# Neural-network predictions

Task: estimate the ML-DFT-r2SCAN result for a neutral O vacancy in O4PbRa2 (Pnma).
Answer: net magnetic moment of the vacancy supercell relative to the pristine supercell -0.002 Bohr magnetons

Task: estimate the ML-r2SCAN+rVV10 shifted to the HSE06 gap result for C16H14Gd4O3Ti (I4/mmm).
Answer: direct optical absorption onset E_onset at 10 μm⁻¹ 2.97 eV

Task: estimate the ML-DFT-r2SCAN result for CuLa5Ti4 (P4/mmm).
Answer: ratio of bulk to shear moduli (K/G) 1.91

Q: What does ML-DFT-r2SCAN give for Ag2Ga2In (C2/m)?
A: The R(450 nm) is 76.8 %.